1. LiLaBi2 in P4/nmm: ML-DFT (r2SCAN) C11 83 GPa
2. Mg4NiGa4 in P-4: ML-DFT (r2SCAN) C11 98 GPa
3. Sn3Ho2Ge3Te3Se9 in Cm, monoclinic: ML-DFT (r2SCAN) C11 61 GPa
4. Co8RuSn3 in R3m, rhombohedral: ML-DFT (r2SCAN) C11 265 GPa
5. AlLi5S8 in F-43m, cubic: ML-DFT (r2SCAN) C11 66 GPa
6. Ti3RuCd2 in P4/mmm: ML-DFT (r2SCAN) C11 223 GPa
7. Sn2NiPt6 in P-62m, hexagonal: ML-DFT (r2SCAN) C11 278 GPa
8. Al5Ta4Ca in P4/mmm, tetragonal: ML-DFT (r2SCAN) C11 192 GPa
9. Ag5PdBa6 in Cmmm, orthorhombic: ML-DFT (r2SCAN) C11 48 GPa
10. Hg2Ni3Zn6Gd3Na3Se17 in Fdd2, orthorhombic: ML-r2SCAN+rVV10 C11 90 GPa
11. Fe3Mg5Sr8Ba3 in Fm-3m, cubic: ML-DFT (r2SCAN) C11 34 GPa
12. Ga2Ir2Cu in I4/mmm, tetragonal: ML-DFT (r2SCAN) C11 305 GPa